Estimates, from a fitted model

# ML-estimated coefficient of thermal conductivity [W/(m K)]; ML-estimated energy of formation [eV/atom]
O1 P3: 9, -0.65
As1 H1 O1 Se1: 1.9, -0.57
Cs1 Ga4 Pr1 Se8: 0.58, -1.14
Ca5 Rh1 Sb1 Sc1 Zn3: 6.1, -0.56
GeS3Zn: 2.5, -0.68
Cs3Bi0.37Sb1.63I9: 0.25, -0.97
Cu₃NbS₃.₉₄Se₀.₀₆: 3.8, -0.71
P1 Pd1 Ta1: 5.7, -0.71